Surrogate-model predictions for known or invented materials

Within ML-HSE06 hybrid DFT, tetragonal Al2BeSiO6 (P4_2/nmc, No. 137) is found to have a predicted smallest same-k valence-to-conduction gap with SOC of 7.82 eV. Within ML-r2SCAN meta-GGA, orthorhombic barium aluminum oxide (Ama2, No. 40) is found to have a DOS effective mass m*_DOS (holes) of 5.0 m_e. Within ML-r2SCAN meta-GGA, rhombohedral PtY2BaO6 (R3, No. 146) is found to have a cohesive energy with SOC of 5.93 eV per atom. trigonal NaRb2Cs3As2 (P3m1, No. 156) was studied in ML-r2SCAN+rVV10, where its density equals 3.67 g/cc.